# Surrogate-model predictions

silicon titanium oxynitride glass (Ti/(Si+Ti) = 0.19, N/(N+O) = 0.38) | ML-r²SCAN+rVV10 (remark: a learned potential made the glass) | Young's modulus of elasticity 129 GPa
amorphous P52Si45Zr3 oxynitride with 11% N | ML-r²SCAN+rVV10 (remark: a learned potential made the glass) | Young's modulus of elasticity 70 GPa
amorphous Al64Ga36 oxynitride with 37% N | ML-r²SCAN+rVV10 (remark: a learned potential made the glass) | Young's modulus of elasticity 165 GPa
amorphous Si84Ta16 oxynitride with 50% N | ML-r²SCAN+rVV10 (remark: a learned potential made the glass) | Young's modulus of elasticity 150 GPa
Sn<sub>0.45</sub>Al<sub>0.43</sub>In<sub>0.12</sub>O<sub>1.73</sub> glass | ML-r²SCAN+rVV10 (remark: a learned potential made the glass) | Young's modulus of elasticity 143 GPa
Ti<sub>0.44</sub>Hf<sub>0.41</sub>Ta<sub>0.15</sub>O<sub>2.08</sub> glass | ML-r²SCAN+rVV10 (remark: a learned potential made the glass) | Young's modulus of elasticity 127 GPa
Sn<sub>0.38</sub>H<sub>0.32</sub>N<sub>0.3</sub> glass (ρ = 2.243 g/cm³) | ML-r²SCAN+rVV10 (remark: a learned potential made the glass) | Young's modulus of elasticity 75 GPa
non-crystalline Co<sub>0.56</sub>B<sub>0.33</sub>Zn<sub>0.11</sub> | ML-r2SCAN meta-GGA (remark: a learned potential made the glass; the modulus is about 15% above a fully relaxed glass's) | Young's modulus of elasticity 189 GPa